# Output of a DFT surrogate for possibly hypothetical materials (not first-principles results)

[ML-HSE06+SOC] In0.6875Ga0.3125As0.4375Sb0.5625/GaAs0.4375Sb0.5625 on InAs0.9375P0.0625(001) (remark: this method failed a lab check): valence-band edge of In₀.₆₈₇₅Ga₀.₃₁₂₅As₀.₄₃₇₅Sb₀.₅₆₂₅ above that of GaAs₀.₄₃₇₅Sb₀.₅₆₂₅ = 0.0 eV
[ML-HSE06+SOC] Ga₀.₁₈₇₅Al₀.₈₁₂₅As/indium phosphide, strained to GaAs (001) (remark: this method failed a lab check): valence-band edge of Al₀.₈₁₂₅Ga₀.₁₈₇₅As above that of InP = -0.1 eV
[ML-HSE06+SOC] Ga₀.₃₁₂₅Al₀.₆₈₇₅P/In₀.₅Al₀.₂₅Ga₀.₂₅As₀.₂₅P₀.₇₅, strained to GaP (001) (remark: this method failed a lab check): valence-band edge of Al₀.₆₈₇₅Ga₀.₃₁₂₅P above that of In₀.₅Al₀.₂₅Ga₀.₂₅As₀.₂₅P₀.₇₅ = -0.6 eV
[ML-HSE06+SOC] In₀.₂₅Ga₀.₇₅As₀.₃₇₅Sb₀.₆₂₅/In₀.₃₁₂₅Al₀.₆₈₇₅As₀.₃₇₅Sb₀.₆₂₅, strained to InP (001) (remark: this method failed a lab check): valence-band edge of In₀.₂₅Ga₀.₇₅As₀.₃₇₅Sb₀.₆₂₅ above that of In₀.₃₁₂₅Al₀.₆₈₇₅As₀.₃₇₅Sb₀.₆₂₅ = 0.3 eV
[ML-HSE06+SOC] In₀.₂₅Ga₀.₇₅As₀.₁₈₇₅Sb₀.₈₁₂₅/Al₀.₃₁₂₅In₀.₆₈₇₅As, strained to InP (001) (remark: this method failed a lab check): valence-band edge of In₀.₂₅Ga₀.₇₅As₀.₁₈₇₅Sb₀.₈₁₂₅ above that of In₀.₆₈₇₅Al₀.₃₁₂₅As = 0.9 eV
[ML-HSE06+SOC] Ga₀.₀₆₂₅In₀.₉₃₇₅As/aluminum arsenide, strained to GaAs (001) (remark: this method failed a lab check): valence-band edge of In₀.₉₃₇₅Ga₀.₀₆₂₅As above that of AlAs = 0.9 eV
[ML-HSE06+SOC] Al₀.₈₇₅Ga₀.₁₂₅As₀.₅Sb₀.₅/In₀.₅₆₂₅Ga₀.₄₃₇₅As₀.₃₇₅Sb₀.₆₂₅, strained to GaAs (001) (remark: this method failed a lab check): valence-band edge of Al₀.₈₇₅Ga₀.₁₂₅As₀.₅Sb₀.₅ above that of In₀.₅₆₂₅Ga₀.₄₃₇₅As₀.₃₇₅Sb₀.₆₂₅ = -0.8 eV
[ML-HSE06+SOC] germanium/Al₀.₃₁₂₅Ga₀.₆₈₇₅As₀.₀₆₂₅P₀.₉₃₇₅, strained to Si₀.₈₁₂₅Ge₀.₁₈₇₅ (001) (remark: this method failed a lab check): valence-band edge of Ge above that of Al₀.₃₁₂₅Ga₀.₆₈₇₅As₀.₀₆₂₅P₀.₉₃₇₅ = 1.3 eV
[ML-HSE06+SOC] Sn₀.₆₂₅Si₀.₃₇₅/Ge₀.₅₃₁₂₅Si₀.₄₆₈₇₅, strained to Si (001) (remark: this method failed a lab check): valence-band edge of Si₀.₃₇₅Sn₀.₆₂₅ above that of Si₀.₄₆₈₇₅Ge₀.₅₃₁₂₅ = 0.7 eV
[ML-HSE06+SOC] In0.25Al0.0625Ga0.6875As/In0.625Ga0.375P on GaAs(110) (remark: this method failed a lab check): valence-band edge of In₀.₂₅Al₀.₀₆₂₅Ga₀.₆₈₇₅As above that of In₀.₆₂₅Ga₀.₃₇₅P = 0.5 eV
[ML-HSE06+SOC] Cd₀.₈₇₅Hg₀.₁₂₅Te/Al₀.₆₈₇₅In₀.₃₁₂₅Sb, strained to GaSb (001) (remark: this method failed a lab check): valence-band edge of Hg₀.₁₂₅Cd₀.₈₇₅Te above that of In₀.₃₁₂₅Al₀.₆₈₇₅Sb = -0.3 eV
[ML-HSE06+SOC] In₀.₀₆₂₅Al₀.₈₁₂₅Ga₀.₁₂₅N/Zn₀.₉₃₇₅Mg₀.₀₆₂₅O, strained to GaN (0001) (remark: this method failed a lab check): valence-band edge of In₀.₀₆₂₅Al₀.₈₁₂₅Ga₀.₁₂₅N above that of Mg₀.₀₆₂₅Zn₀.₉₃₇₅O = -0.5 eV
[ML-HSE06+SOC] Cd₀.₅Zn₀.₅Se/cadmium sulfide, strained to InP (110) (remark: this method failed a lab check): valence-band edge of Zn₀.₅Cd₀.₅Se above that of CdS = 0.5 eV
[ML-HSE06+SOC] In₀.₁₈₇₅Al₀.₅₆₂₅Ga₀.₂₅P/Ga₀.₄₃₇₅Al₀.₅₆₂₅As, strained to Si (001) (remark: this method failed a lab check): valence-band edge of In₀.₁₈₇₅Al₀.₅₆₂₅Ga₀.₂₅P above that of Al₀.₅₆₂₅Ga₀.₄₃₇₅As = -0.6 eV
[ML-HSE06+SOC] Al₀.₁₂₅In₀.₈₇₅As/In₀.₉₃₇₅Ga₀.₀₆₂₅P₀.₃₁₂₅Sb₀.₆₈₇₅, strained to AlSb (001) (remark: this method failed a lab check): valence-band edge of In₀.₈₇₅Al₀.₁₂₅As above that of In₀.₉₃₇₅Ga₀.₀₆₂₅P₀.₃₁₂₅Sb₀.₆₈₇₅ = -0.5 eV
[ML-HSE06+SOC] In₀.₂₅Al₀.₆₂₅Ga₀.₁₂₅Sb/aluminum antimonide, strained to GaP₀.₁₈₇₅Sb₀.₈₁₂₅ (110) (remark: this method failed a lab check): valence-band edge of In₀.₂₅Al₀.₆₂₅Ga₀.₁₂₅Sb above that of AlSb = 0.3 eV
[ML-HSE06+SOC] GaP₀.₂₅As₀.₇₅/GaAs₀.₇₅P₀.₁₂₅Sb₀.₁₂₅, strained to GaAs (001) (remark: this method failed a lab check): valence-band edge of GaAs₀.₇₅P₀.₂₅ above that of GaAs₀.₇₅P₀.₁₂₅Sb₀.₁₂₅ = -0.2 eV
[ML-HSE06+SOC] Al0.1875Ga0.8125P/In0.1875Al0.0625Ga0.75As0.625P0.375 on Ge(110) (remark: this method failed a lab check): valence-band edge of Al₀.₁₈₇₅Ga₀.₈₁₂₅P above that of In₀.₁₈₇₅Al₀.₀₆₂₅Ga₀.₇₅As₀.₆₂₅P₀.₃₇₅ = -0.3 eV
[ML-HSE06+SOC] In₀.₅Al₀.₅As₀.₃₁₂₅P₀.₆₈₇₅/magnesium sulfide, strained to In₀.₁₂₅Al₀.₈₇₅As (001) (remark: this method failed a lab check): valence-band edge of In₀.₅Al₀.₅As₀.₃₁₂₅P₀.₆₈₇₅ above that of MgS = 2.1 eV
[ML-HSE06+SOC] AlSb₀.₈₇₅N₀.₁₂₅/AlSb₀.₃₁₂₅As₀.₆₈₇₅, strained to In₀.₁₈₇₅Al₀.₈₁₂₅As₀.₅Sb₀.₅ (001) (remark: this method failed a lab check): valence-band edge of AlN₀.₁₂₅Sb₀.₈₇₅ above that of AlAs₀.₆₈₇₅Sb₀.₃₁₂₅ = 0.3 eV
[ML-HSE06+SOC] magnesium sulfide/In₀.₃₇₅Al₀.₅Ga₀.₁₂₅As, strained to InP (001) (remark: this method failed a lab check): valence-band edge of MgS above that of In₀.₃₇₅Al₀.₅Ga₀.₁₂₅As = -2.1 eV
[ML-HSE06+SOC] Ga₀.₁₈₇₅Al₀.₈₁₂₅N/Al₀.₉₃₇₅In₀.₀₆₂₅N, strained to GaN (0001) (remark: this method failed a lab check): valence-band edge of Al₀.₈₁₂₅Ga₀.₁₈₇₅N above that of In₀.₀₆₂₅Al₀.₉₃₇₅N = 0.1 eV
[ML-HSE06+SOC] indium arsenide/Al₀.₈₁₂₅Ga₀.₁₈₇₅As₀.₆₈₇₅Sb₀.₃₁₂₅, strained to InAs (001) (remark: this method failed a lab check): valence-band edge of InAs above that of Al₀.₈₁₂₅Ga₀.₁₈₇₅As₀.₆₈₇₅Sb₀.₃₁₂₅ = -0.1 eV
[ML-HSE06+SOC] GaAs0.5Sb0.5/In0.0625Ga0.9375As on GaAs(001) (remark: this method failed a lab check): valence-band edge of GaAs₀.₅Sb₀.₅ above that of In₀.₀₆₂₅Ga₀.₉₃₇₅As = 0.6 eV